Predictions of a model fitted to DFT for real and hypothetical materials

Crystal; Symmetry; Functional; Remark; Result
BL NbS2Br2; -; ML-r2SCAN+rVV10; this method failed a lab check; separation energy per unit area 0.22 J/m^2
Ba2MgAg; Cmcm; ML-DFT-r2SCAN; -; resistivity ρ at 300 K 71 μΩ·cm
Gd7Zr; Fm-3m; ML-DFT-r2SCAN; -; heat of formation 0.1 eV/atom
Hf5B2; Cmmm; ML-DFT-r2SCAN; -; resistivity ρ at 300 K 64 μΩ·cm